Predictions of a model fitted to DFT.

With ML-r²SCAN, without spin-orbit coupling, over all directions, we obtain for ZnAl4Sb4S (R3m) a m$_e$* of 0.205 mₑ.

With ML-r²SCAN, we obtain for Sr$_3$MgTa$_2$O$_9$ (strontium magnesium tantalate) (P2$_1$/c) a m$_e$* of 1.07 mₑ.

Calculations on RbLi₃Sc₂Rh₂O₁₁ (P3m1) with ML-r²SCAN yield a m$_e$* of 4.8 mₑ.

Calculations on BeSi7B55As7 (P1) with ML-r²SCAN+rVV10 yield a m$_e$* of 0.61 mₑ.

With ML-r²SCAN+U, we obtain for CeMnInCl$_6$ (P$\bar{1}$) a m$_e$* of 38 mₑ.

Calculations on Li$_8$PbS$_6$ (R$\bar{3}$) with ML-r²SCAN yield a m$_e$* of 0.70 mₑ.

Calculations on CaZn$_2$F$_6$ (P$\bar{3}$1m) with ML-r²SCAN+rVV10 yield a m$_e$* of 0.54 mₑ.

With ML-r²SCAN+U, we obtain for FePa$_2$MnO$_8$ (Cmmm) a m$_e$* of 5.0 mₑ.

Calculations on C$_{28}$H$_{20}$N$_4$O$_{10}$ (P$\bar{1}$) with ML-r²SCAN+rVV10 yield a m$_e$* of 7.4 mₑ.

With ML-r²SCAN, we obtain for Sr$_2$TaNb$_3$Cd$_6$In$_4$O$_{24}$ (P1) a m$_e$* of 0.41 mₑ.

Calculations on NaLiZnS$_2$ (P3m1) with ML-r²SCAN, without spin-orbit coupling, over all directions yield a m$_e$* of 0.259 mₑ.

Calculations on Y$_4$Al$_3$Sb$_3$O$_{18}$ (R3) with ML-r²SCAN yield a m$_e$* of 0.50 mₑ.

With ML-r²SCAN, we obtain for RbLi₃Ni₃O₆ (P4/nnc) a m$_e$* of 4.7 mₑ.

Calculations on NdAmBe$_2$O$_5$ (C2/c) with ML-r²SCAN yield a m$_e$* of 13.9 mₑ.

With ML-r²SCAN+rVV10, we obtain for Rb$_2$Mg$_3$Br$_8$ (C2/m) a m$_e$* of 0.35 mₑ.

Calculations on Na$_5$InF$_8$ (C2/m) with ML-r²SCAN yield a m$_e$* of 0.66 mₑ.